These calculated values have been blurred a little, so none is exact

Task: estimate the approximate DFT-HSE06 result for the La-N pair (La_Hf–N_O) in ferroelectric orthorhombic HfO2 (remark: La_Hf–N_O(+4) has rearranged away from the named sites; La_Hf–N_O(+4) may not be converged).
Answer: (2+/4+) CTL above the VBM 1.48 eV

Task: estimate the approximate DFT-HSE06 result for the S-vacancy pair (S_O–v_Ga) in β-Ga2O3 (No. 12) (remark: S_O–v_Ga(+3) can rearrange into a lower defect; S_O–v_Ga can rearrange into a lower defect; v_Ga(+1) can rearrange into a lower defect; the host may rearrange around v_Ga(+1); v_Ga can rearrange into a lower defect).
Answer: complex binding energy ((S_O–v_Ga)[3+] from S_O[2+] + v_Ga[1+], isolated defects minus complex) 6.86 eV

Task: estimate the approximate DFT-HSE06 result for the As-F pair (As_N–F_N) in GaN.
Answer: complex binding energy ((As_N–F_N)[2+] from As_N[0] + F_N[2+], isolated defects minus complex) 0.01 eV

Task: estimate the approximate DFT-HSE06 result for B on C's site next to P on C's site in 4H-SiC (P63mc).
Answer: complex binding energy (neutral pair from neutral constituents, isolated defects minus complex) 2.67 eV

Q: What does approximate DFT-HSE06 give for the Be-Ca pair (Be_Al–Ca_Al) in AlN?
A: The complex binding energy (neutral pair from neutral constituents, isolated defects minus complex) is 0.81 eV.

Task: estimate the approximate DFT-HSE06 result for the C-F pair (C_Al–F_O) in alpha-Al2O3 (remark: C_Al–F_O can rearrange into a lower defect).
Answer: (2+/3+) CTL above the VBM 0.17 eV